{"formula": "Ba₂Nb₅O₉(001)/BaSrTi₂O₆(100) [perovskite (110)] contact", "xc": "ML-r2SCAN+rVV10 with HSE06 band edges", "remark": "this method failed a lab check", "hole barrier height [eV]": 3.19}
{"formula": "P4/mmm TaRu(101) on C2/c YNbO4(010)", "xc": "ML-r2SCAN+rVV10 with HSE06 band edges", "remark": "this method failed a lab check", "hole barrier height [eV]": 4.49}
{"formula": "I4/mmm Hf3Te2(001) on F-43m HoNiSb(100)", "xc": "ML-r2SCAN+rVV10 with HSE06 band edges", "remark": "this method failed a lab check; 4f levels left out", "hole barrier height [eV]": 0.06}
{"formula": "Cu(111)/BeTe(110) contact", "xc": "ML-r2SCAN+rVV10 with HSE06 band edges", "remark": "this method failed a lab check", "hole barrier height [eV]": 1.09}
{"formula": "MgCu₂(110)/Ga₂AsP(100) [zincblende (110)] contact", "xc": "ML-r2SCAN+rVV10 with HSE06 band edges", "remark": "this method failed a lab check", "hole barrier height [eV]": 0.70}
{"formula": "Al(111)/SrSiO₃(111̄) contact", "xc": "ML-r2SCAN+rVV10 with HSE06 band edges", "remark": "this method failed a lab check", "hole barrier height [eV]": 5.09}
{"formula": "Pd₂Si(101̄0)/PbF₄(001) contact", "xc": "ML-r2SCAN+rVV10 with HSE06 band edges", "remark": "this method failed a lab check", "hole barrier height [eV]": 3.86}
{"formula": "Ti₃Al(0001)/Ba₃V₂O₈(0001) contact", "xc": "ML-r2SCAN+rVV10 with HSE06 band edges", "remark": "this method failed a lab check", "hole barrier height [eV]": 4.95}